Values estimated by a neural network for known or invented materials (not calculations).

With ML-DFT-r2SCAN, we obtain for Ta2Hf3Ru [Cmmm, no. 65] a visible light transmittance of a 10 nm film of 24.0 %.
With ML-DFT-r2SCAN, we obtain for Sc3ZrPd2 [P4/mmm] (remark: probably metallic, and in good metals electrons carry most of the heat) a κ_min of 0.756 W/m·K.
With ML-DFT-r2SCAN, we obtain for InCr4S7 [Pmn21, no. 31] a vibrational contribution to the free energy at 200 K of 28.2 meV per atom.
Calculations on Mn2Br3Cl [Pmn21] with ML-r²SCAN+U+rVV10 yield an energy offset of the next same-spin conduction band of 0.06 eV.